ML-r2SCAN+rVV10 gives C$_{12}$H$_{14}$MgN$_4$O$_{10}$ (space group P-1, No. 2) an effective mass of electrons of 7.4 mₑ.
ML-DFT (r2SCAN) gives the (01-13) surface of Zr2MnPtRu2 (space group P3m1) an electron work function of 4.02 eV.
ML-DFT (r2SCAN) predicts that Ni$_2$In$_3$ deposited on InP(001) has an interfacial energy γ of 0.83 J/m².
ML-r2SCAN+rVV10 gives AgCuHgSe$_4$Si (space group Fddd, No. 70) (T = 300 K) a lattice thermal conductivity κ$_{pure}$ of isotopically pure material of 0.50 W m⁻¹ K⁻¹.
ML-r2SCAN+rVV10 with HSE06 band edges gives monolayer WSi$_2$N$_4$/Ni(100) (remark: this method failed a lab check) an electron barrier height of 0.42 eV.
ML-DD-RSH-CAM gives a vacant gold site (Va$_{\mathrm{Au}}$) in AuBaS$_5$Zn$_3$ (space group P1, No. 1) (remark: further charges may be stable) an E(0/-1) - E$_{VBM}$ of 0.51 eV.
ML-r2SCAN+rVV10 gives monoclinic ScAl$_3$N$_4$(010) [wurtzite (11-20)] deposited on orthorhombic ScAlN$_2$(110) [wurtzite (10-10)] (remark: this method failed a lab check) a separation work of 2.62 J/m².
ML-hybrid DFT (HSE06) gives amorphous arsenic-antimony-sulfur (21 at.% As, 12 at.% Sb and 67 at.% S) (remark: a learned potential made the glass) a predicted energy gap excluding band tails of 2.41 eV.
ML-HSE06, on the structure from r2SCAN predicts that Fe$_2$MgO$_6$Pb (space group R3, No. 146) has an electronic part of the relative permittivity (ε$_{el}$) of 5.27.
ML-r2SCAN+rVV10 predicts that amorphous Si71Zr29 oxide (remark: a learned potential made the glass) has an energy of formation ΔE$_f$ of -3.13 eV/atom.
ML-DFT (r2SCAN) gives Ru2Rh4Au (space group R-3m) an incompressibility of 265 GPa.
ML-DFT (r2SCAN) gives Mg$_3$NP (space group Pm-3m, No. 221) an effective mass of electrons of 0.36 mₑ.
ML-DFT (r2SCAN) predicts that Cu$_5$Ni$_4$Pd$_4$ (space group I4/m, No. 87) has a predicted energy band gap of 0.00 eV.
ML-RPBE gives the (10-13) surface of Hf2NbRu3 (space group P-3m1) a ΔE_CH$_3$* (RPBE) of 0.11 eV.
ML-r2SCAN+rVV10 with HSE06 band edges predicts that a film of hexagonal Ta$_4$AlC$_3$(0001) on cubic BP(110) (remark: this method failed a lab check) has an electron barrier height of 1.07 eV.
ML-DFT (r2SCAN) gives Mn$_3$Ni$_5$ (space group Cmmm, No. 65) (remark: without LO-TO splitting) a highest phonon wavenumber at q = 0 (without LO–TO splitting) of 282 1/cm.
ML-r2SCAN with hybrid band edges gives amorphous Ta1O1.82N0.45 on 4H-SiC (remark: a learned potential made the glass; this method failed a lab check) a conduction band offset of Ta$_1$O$_{1.82}$N$_{0.45}$ with respect to 4H-SiC of -0.08 eV.
ML-hybrid DFT (HSE06) predicts that a BSb(110) slab (space group F-43m, No. 216) (from the bulk band edges) has an ionization potential (IP) of 4.86 eV.
ML-DFT (r2SCAN) predicts that the crystalline HfNbN$_2$/a-HfSiO$_4$ interface (remark: a learned potential made the glass) has a work of separation with slabs frozen at the interface geometry of 0.69 J/m².
ML-DFT (r2SCAN) predicts that the largely disordered Ti$_3$Tl/a-Al$_2$O$_3$ interface, with 7 O/nm² at the interface (remark: a learned potential made the glass; this method failed a lab check) has an effective gate work function φ$_m$,eff of 3.80 eV.
ML-r2SCANh gives Ge$_5$Li$_{10}$S$_{20}$Si$_3$Sn$_2$ (space group Cm, No. 8) a low-frequency dielectric constant of 15.9.
ML-DFT (r2SCAN) gives a F$_6$LiRu(10-14) slab (space group R-3, No. 148) (from the bulk band edges) an ionization potential (IP) of 9.38 eV.
ML-r2SCAN+U, with HSE06's ε∞ predicts that O$_6$ScV$_2$ (space group Cm, No. 8) has a low-frequency dielectric constant of 24.7.
ML-DFT (r2SCAN) gives SrMnZn3 (space group Cmcm) an incompressibility of 51.7 GPa.
ML-r2SCAN+rVV10 gives a neutral Sb vacancy in BaCu2Sb4 (space group Fddd) (Sb-rich) a formation energy of 0.78 eV.
ML-DD-RSH-CAM predicts that Li on Zn's site in GeZn2 (space group Pbcn) (remark: further charges may be stable) has an E(0/-1) - E$_{VBM}$ of 0.00 eV.
ML-DD-RSH-CAM predicts that a vacant copper site (Va$_{\mathrm{Cu}}$) in Cu$_2$FeGeSe$_4$ (space group Pmn2$_1$, No. 31) (remark: further charges may be stable) has an E(0/-1) - E$_{VBM}$ of 0.13 eV.
ML-DFT (r2SCAN) gives Ag$_6$La$_3$Mg$_2$W$_{10}$Zn$_9$ (space group P2/m, No. 10) an incompressibility of 119 GPa.
ML-DFT (r2SCAN) gives Lu deposited on AlGaAs$_2$(110) an interfacial energy γ of -2.58 J/m².
ML-DFT (r2SCAN) predicts that the Ru host with B solute at T = 550 K has a free energy of grain boundary segregation of -1.67 eV.
ML-r2SCAN+rVV10 with HSE06 band edges predicts that a film of tetragonal CoSn$_2$(101) on orthorhombic Ca$_3$VN$_3$(010) (remark: this method failed a lab check) has an electron barrier height of 1.05 eV.
ML-r2SCAN+rVV10 gives amorphous B$_{26.8}$Al$_{9.4}$Si$_{3.1}$O$_{60.6}$ (remark: a learned potential made the glass) a density ρ of 2.09 g/cm³.